Calculated results with some random noise added

formula; system; method; charge-neutral pair binding energy [eV]
4H-SiC; interstitial F atom directly beside a single Ga atom replacing Si; approximate HSE06; 2.37